Machine-learning estimates, not calculations

Calculations on Zn(0001) bonded to Li2SiO3(100) (lithium metasilicate structure) with estimated r2SCAN+rVV10 (remark: this method failed a lab check: a work of adhesion's change between two substrates) yield a work of separation W_sep of 0.48 J/m².